{"compound": "C2/m HgCdO2(11-1) on Fm-3m Mg2Ge(111)", "method": "ML-r²SCAN+rVV10", "shortest distance across [Å]": 1.90}
{"compound": "RbNaPuO4", "space_group": "I4mm", "method": "ML-DFT (r2SCAN)", "predicted band gap with spin-orbit coupling [eV]": 0.45}
{"compound": "PbB4O6F2", "space_group": "Cc", "method": "ML-DFT (r2SCAN)", "hydrostatic bulk modulus [GPa]": 31}
{"compound": "YAg2ScO4", "space_group": "P2/m", "method": "ML-DFT (r2SCAN)", "gap slope with pressure [meV/GPa]": 15}